According to ML-r²SCAN+rVV10, C16H8O10Y2 [I4_122] has an E_coh of 5.89 eV/atom.
At the ML-DFT (r2SCAN) level, Zr4Zn3Bi24Pt [P3] shows an E_coh of 2.89 eV/atom.
According to ML-DFT (r2SCAN), K2Li2GeO4 [P-1] has an E_coh of 4.22 eV/atom.
At the ML-r²SCAN+rVV10 level, vanadium nitride [P6_3/mmc] shows an E_coh of 6.23 eV/atom.
At the ML-DFT (r2SCAN) level, Fr3BeH5 [I4/mcm] shows an E_coh of 2.27 eV/atom.
According to ML-DFT (r2SCAN), O2Ge2SbAs3 [C2] has an E_coh of 3.61 eV/atom.
According to ML-r²SCAN+rVV10, lithium niobate [C2/c] has an E_coh of 6.14 eV/atom.
According to ML-DFT (r2SCAN), CoC2O2Cl2 [C2/c] has an E_coh of 4.93 eV/atom.
According to ML-DFT (r2SCAN), Ca2Ru2Y15 [R-3m] has an E_coh of 4.26 eV/atom.
According to ML-r²SCAN+rVV10, MgPdBi2 [Pm] has an E_coh of 3.12 eV/atom.
According to ML-r²SCAN+rVV10, Fr3Pu2Cl8 [P-1] has an E_coh of 3.98 eV/atom.
According to ML-DFT (r2SCAN), Sr4Sc3Ge3HO14 [Imma] has an E_coh of 5.74 eV/atom.
According to ML-r²SCAN+rVV10, KSi12(PF6) [P-1] has an E_coh of 4.69 eV/atom.
At the ML-DFT (r2SCAN) level, Rb2(OH)Br [P2_1/m] shows an E_coh of 3.25 eV/atom.
According to ML-DFT (r2SCAN), NiAl2Gd2 [C2/m] has an E_coh of 4.47 eV/atom.
According to ML-DFT (r2SCAN), CsLiAu2 [I-42d] has an E_coh of 2.56 eV/atom.
At the ML-r²SCAN+rVV10 level, InOsBr6 [C2/c] shows an E_coh of 3.03 eV/atom.
According to ML-DFT (r2SCAN), Ag2PtAu [I4/mmm] has an E_coh of 3.76 eV/atom.
According to ML-DFT (r2SCAN), ScTiCo2 [P4/mmm] has an E_coh of 4.90 eV/atom.
At the ML-r²SCAN+rVV10 level, C11H17ClO3Pd [P-1] shows an E_coh of 4.51 eV/atom.
According to ML-DFT (r2SCAN), InTa4S8 [P6_3/mmc] has an E_coh of 5.63 eV/atom.
According to ML-DFT (r2SCAN), Y3NiIr2Sn3 [P-62m] has an E_coh of 5.40 eV/atom.
According to ML-DFT (r2SCAN), CaY2Hf2Pd27Au4 [P4/mmm] has an E_coh of 4.60 eV/atom.
According to ML-DFT (r2SCAN), KBaNbVO6 [Fddd] has an E_coh of 6.01 eV/atom.